Estimates, from a fitted model

# ML-estimated atomic volume [Å^3]; ML-estimated bulk modulus [GPa]; ML-estimated Debye temperature θ_D [K]
SiCuTiO5: 11.1, 124, 570
KNiHS2N4O2: 15.7, 18.7, 260
Sc3Zn: 21, 65, 340
NaLu$_3$Ni$_3$Ru$_5$O$_{22}$: 10.8, 175, 470
Sr$_5$Al$_3$O$_9$F: 14.1, 109, 470
LiTeCl$_6$: 26, 12.4, 180
CuPS: 17.5, 82, 350
Li$_2$Mg$_2$Tl$_2$V$_6$O$_{19}$: 14.0, 52, 360
In$_3$O: 21, 52, 180
Rb5AlCSe3O3: 27, 20.9, 170
K$_{1.8}$Rb$_{0.2}$Fe$_3$P$_4$H$_4$O$_{16}$ (P2$_1$/c, #14): 11.7, 53, 440
Sr$_2$LuFe$_{0.1}$Ru$_{0.9}$O$_6$: 13.3, 148, 420
NiMo$_3$: 14.4, 270, 430
BaAgAsS$_3$ (C2/c, #15): 25, 33.3, 210
Ti2Si: 15.6, 141, 590
NiC$_4$Cl$_2$O$_4$: 18.1, 11.1, 220
PGaTl9C4F5: 21, 41.0, 150
Sr$_2$FeC$_2$O$_6$F$_3$: 12.3, 75, 400
LiC$_4$AuH$_6$O$_2$F$_4$: 10.9, 12.8, 220
AlFeTe3: 27, 31.1, 190
SnH$_{10}$C$_3$NF$_3$: 10.0, 10.7, 230
CsKN2H2O7 (P-1): 14.3, 17.0, 220
Tl$_2$AuF$_8$: 15.4, 27.7, 170
Fe3Lu5Cl12: 25, 34.1, 200
GeNiF6: 11.8, 33.1, 420
Sr$_{19}$B$_8$O$_7$: 23, 55, 310
C$_{10}$H$_6$Cl$_2$PdBr$_4$N$_2$: 16.0, 10.7, 180
TlGaF$_6$: 13.3, 26.0, 270
CeAs2H2O6: 13.5, 44.3, 310
Ba$_2$Y$_3$Ti$_2$O$_8$F$_5$ (Pba2, #32): 14.3, 91, 390
Fe0.06Cu0.94Cr2S4: 17.0, 97, 350
K$_4$Li$_2$ScBrO$_4$: 18.2, 41.0, 350